Formula; Symmetry; Case; Theory; Energy required to interchange two atoms on nearby lattice sites [eV]
BiAg4PaCa2Sb2; R-3m; single Pa ↔ Ca site swap, charge: 0; ML-DFT (r2SCAN); 0.28
Nb3Cu2; P-3m1; single Nb ↔ Cu site swap, charge: 0; ML-DFT (r2SCAN); 1.11
ZnS; F-43m; S and Zn on each other's sites, charge: 0; ML-r2SCAN+rVV10; 7.75
PtCuPS2; Cmc2_1; single Cu ↔ Pt site swap, charge: 0; ML-r2SCAN+rVV10; 1.36
FeV3O9; C2/c; Fe and V on each other's sites, charge: 0; ML-DFT (r2SCAN); 1.77
Ti3Sb; Cmcm; single Sb ↔ Ti site swap, charge: 0; ML-DFT (r2SCAN); 2.36
Li4C3N; Pm-3m; single C ↔ N site swap, charge: 0; ML-DFT (r2SCAN); 0.34
CaZnGe; P63/mmc; Ge and Zn on each other's sites, charge: 0; ML-DFT (r2SCAN); 1.07
BiNi2YSrSb; F-43m; single Bi ↔ Sr site swap, charge: 0; ML-DFT (r2SCAN); 3.11
Al12Ru; Im-3; single Ru ↔ Al site swap, charge: 0; ML-DFT (r2SCAN); 2.01
CaHfRh2; P4/mmm; Rh and Ca on each other's sites, charge: 0; ML-DFT (r2SCAN); 3.39
WMg3O6; R3; single Mg ↔ W site swap, charge: 0; ML-DFT (r2SCAN); 3.35
CuCo8Sc3; R3m; single Cu ↔ Sc site swap, charge: 0; ML-DFT (r2SCAN); 0.08
AgSb3S5; C2/m; single S ↔ Sb site swap, charge: 0; ML-DFT (r2SCAN); 1.95
NiFeTi2Sb2; I-42d; single Sb ↔ Ni site swap, charge: 0; ML-r2SCAN+rVV10; 3.77
Fe2GeTe3; Imm2; Fe and Ge on each other's sites, charge: 0; ML-r2SCAN+rVV10; 0.89
AlLi5Se4; P-42m; single Al ↔ Se site swap, charge: 0; ML-r2SCAN+rVV10; 6.30
Cu2As; Fm-3m; single As ↔ Cu site swap, charge: 0; ML-DFT (r2SCAN); 2.18
PtCa2; Pnma; single Pt ↔ Ca site swap, charge: 0; ML-DFT (r2SCAN); 3.53
PdTh6C4; Cmcm; single Pd ↔ C site swap, charge: 0; ML-DFT (r2SCAN); 0.56
ZnYPO; P4/nmm; single Y ↔ Zn site swap, charge: 0; ML-DFT (r2SCAN); 5.15
InCo4CuS8; F-43m; single Co ↔ Cu site swap, charge: 0; ML-r2SCAN+rVV10; 0.44
SrRu5As3; Cmcm; As and Ru on each other's sites, charge: 0; ML-DFT (r2SCAN); 2.64
Fe3In2La5O15; P1; single La ↔ Fe site swap, charge: 0; ML-r2SCAN+U; 2.39
Ga3Fe13; Pm-3m; single Fe ↔ Ga site swap, charge: 0; ML-DFT (r2SCAN); 0.04
Sc2GeS4; Pnma; single Ge ↔ Sc site swap, charge: 0; ML-DFT (r2SCAN); 1.43
V5Te4; I4/m; Te and V on each other's sites, charge: 0; ML-DFT (r2SCAN); 4.93
Cu2Pd5Fe; Fmm2; single Fe ↔ Pd site swap, charge: 0; ML-DFT (r2SCAN); 0.11
Ga3La2Y3O12; Ia-3d; single Ga ↔ La site swap, charge: 0; ML-DFT (r2SCAN); 2.41
Ni4PrSb12; Im-3; single Pr ↔ Sb site swap, charge: 0; ML-DFT (r2SCAN); 1.89
Ir2RuNi2; C2/m; single Ru ↔ Ir site swap, charge: 0; ML-DFT (r2SCAN); -0.21
Sn2Ag3Ba; C2/m; single Sn ↔ Ba site swap, charge: 0; ML-DFT (r2SCAN); 1.76